Crystal  Functional  Remark  Conduction-band offset ΔEc (insulator relative to the semiconductor) [eV]
germanium/a-Hf₀.₉Al₀.₁O₁.₁₉N₀.₅₁ interface  ML-r2SCAN with hybrid band edges  a learned potential made the glass; this method failed a lab check  2.01
gallium nitride/a-SnO₁.₄₅N₀.₃₆ interface  ML-r2SCAN with hybrid band edges  a learned potential made the glass; this method failed a lab check  -0.81